Surrogate-model predictions

Crystal; Functional; Work of separation [J/m^2]
P4/nmm NdOCl(001)/Pnnm Bi2O2S(110) junction; surrogate r2SCAN+rVV10; 0.34